# Neural-network predictions

[ML-r²SCAN+rVV10] RbAlBr4 (Pnma), (001) surface, from the bulk band edges: ionization potential = 7.4 eV
[an ML model of a learned potential] amorphous Ga0.67Sr0.21La0.12O1.39: density = 4.5 g/cm³
[ML-HSE06] orthorhombic Y2NiO5 (yttrium nickel oxide) (P212121): estimated band gap = 2.3 eV
[ML-r²SCAN+U and HSE06] tetragonal MnH4 (manganese hydride) (I41/a): electronic permittivity = 5.4
[ML-r²SCAN+rVV10] tetragonal Co2B(110) grown on rhombohedral CdCl2(0001) (remark: this method failed a lab check): work of separation = 0.6 J/m²
[ML-r2SCAN] cubic Ti2NbZn intermetallic (Fm-3m): shear modulus = 38 GPa
[ML-r2SCAN] tetragonal TiNiAu intermetallic (I4mm): plasma frequency = 3.8 eV
[ML-r²SCAN+rVV10] amorphous N0.4Ti0.31W0.29 (2.178 g/cc) (remark: a learned potential made the glass): formation energy = -0.9 eV/atom
[ML-r2SCAN] trigonal Si3Pt4Ag2 (P3m1): estimated band gap = 0.0 eV
[ML-r²SCAN+U] monoclinic Al2Nb2O7 (aluminum niobium oxide) (C2/c): electron effective mass = 3 m_e
[ML-r2SCAN] MgAu/Ge(100) Schottky junction: interface energy = 0.8 J/m²
[ML-r2SCAN] monoclinic Y3Hf9Al4Ga6Ru12 (Cm): formation energy = -0.7 eV/atom